# Neural-network predictions (not calculations)

[ML-r2SCAN, quasi-harmonic to first order] Bi5InZn2 in Cm: r²SCAN orientation-averaged coefficient of linear thermal expansion at 300 K = 18.8 ppm/°C
[ML-DFT (r2SCAN)] La2Mg in Fm-3m: αV/3 at 300 K = 13.2 ppm/°C
[ML-r2SCAN+rVV10, quasi-harmonic to first order] Cs2Ga10K2O17 in C2/c: r²SCAN orientation-averaged coefficient of linear thermal expansion at 300 K = 6.8 ppm/°C
[ML-DFT (r2SCAN)] MoPd7TiZn7 in P-6m2: αV/3 at 300 K = 13.4 ppm/°C
[ML-r2SCAN, quasi-harmonic to first order] CaMg3Nd5 in P63/mcm: r²SCAN orientation-averaged coefficient of linear thermal expansion at 300 K = 14.2 ppm/°C
[ML-r2SCAN, quasi-harmonic to first order] InS2Ta in P-6m2: r²SCAN orientation-averaged coefficient of linear thermal expansion at 300 K = 15.6 ppm/°C
[ML-r2SCAN, quasi-harmonic to first order] BaPtO2 in Cmcm: r²SCAN orientation-averaged coefficient of linear thermal expansion at 300 K = 10.5 ppm/°C
[ML-DFT (r2SCAN)] V5Sb4 in I4/m: αV/3 at 300 K = 12.3 ppm/°C
[ML-r2SCAN, quasi-harmonic to first order] CuGa3Ge6 in I4/mmm: r²SCAN orientation-averaged coefficient of linear thermal expansion at 300 K = 12.0 ppm/°C
[ML-r2SCAN, quasi-harmonic to first order] Co4GeSc3Si3V12 in I4/mcm: r²SCAN orientation-averaged coefficient of linear thermal expansion at 300 K = 8.5 ppm/°C
[ML-DFT (r2SCAN)] AsBFeP2 in R-3: αV/3 at 300 K = 6.2 ppm/°C
[ML-r2SCAN+U] AtFeNa2O6 in P-1: αV/3 at 300 K = 16.6 ppm/°C
[ML-r2SCAN, quasi-harmonic to first order] CrHf14Na2Ti7 in R-3m: r²SCAN orientation-averaged coefficient of linear thermal expansion at 300 K = 9.0 ppm/°C
[ML-r2SCAN, quasi-harmonic to first order] Cu2Ti3Zr in P4mm: r²SCAN orientation-averaged coefficient of linear thermal expansion at 300 K = 9.2 ppm/°C
[ML-r2SCAN, quasi-harmonic to first order] CsIMnO6 in P312: r²SCAN orientation-averaged coefficient of linear thermal expansion at 300 K = 9.3 ppm/°C
[ML-r2SCAN, quasi-harmonic to first order] Cu8Pd in I4/mmm: r²SCAN orientation-averaged coefficient of linear thermal expansion at 300 K = 14.7 ppm/°C
[ML-DFT (r2SCAN)] HgRh2S4 in Fd-3m: αV/3 at 300 K = 7.0 ppm/°C
[ML-r2SCAN, quasi-harmonic to first order] Sc3Ni8Ag in R3m: r²SCAN orientation-averaged coefficient of linear thermal expansion at 300 K = 11.2 ppm/°C
[ML-r2SCAN, quasi-harmonic to first order] O7Sc2Si2 in C2/m: r²SCAN orientation-averaged coefficient of linear thermal expansion at 300 K = 2.4 ppm/°C
[ML-DFT (r2SCAN)] Mg2O4Si in Pnma: αV/3 at 300 K = 9.1 ppm/°C
[ML-r2SCAN, quasi-harmonic to first order] MgB2O4 in I-4: r²SCAN orientation-averaged coefficient of linear thermal expansion at 300 K = 5.3 ppm/°C
[ML-r2SCAN+rVV10] Co3HgTe4 in P-43m: αV/3 at 300 K = 7.6 ppm/°C
[ML-DFT (r2SCAN)] ScZn5 in P1: αV/3 at 300 K = 18.7 ppm/°C
[ML-r2SCAN, quasi-harmonic to first order] O3Rh4Sb in P63/mmc: r²SCAN orientation-averaged coefficient of linear thermal expansion at 300 K = 9.2 ppm/°C
[ML-r2SCAN, quasi-harmonic to first order] CsO6SbTi2 in P-3: r²SCAN orientation-averaged coefficient of linear thermal expansion at 300 K = 10.6 ppm/°C
[ML-r2SCAN, quasi-harmonic to first order] MnTe2 in Pnnm: r²SCAN orientation-averaged coefficient of linear thermal expansion at 300 K = 14.8 ppm/°C
[ML-r2SCAN, quasi-harmonic to first order] O2PuSc in Cmcm: r²SCAN orientation-averaged coefficient of linear thermal expansion at 300 K = 9.1 ppm/°C
[ML-DFT (r2SCAN)] AlB2Mn5 in I4/mcm: αV/3 at 300 K = 11.9 ppm/°C
[ML-r2SCAN, quasi-harmonic to first order] Al16As15Si in I-43m: r²SCAN orientation-averaged coefficient of linear thermal expansion at 300 K = 4.6 ppm/°C
[ML-DFT (r2SCAN)] B7Co24InTa2 in P2/m: αV/3 at 300 K = 10.3 ppm/°C
[ML-r2SCAN, quasi-harmonic to first order] La3Ni4 in I-43d: r²SCAN orientation-averaged coefficient of linear thermal expansion at 300 K = 13.9 ppm/°C
[ML-r2SCAN, quasi-harmonic to first order] Ag3Au10Pt2Zn15 in P-31m: r²SCAN orientation-averaged coefficient of linear thermal expansion at 300 K = 18.4 ppm/°C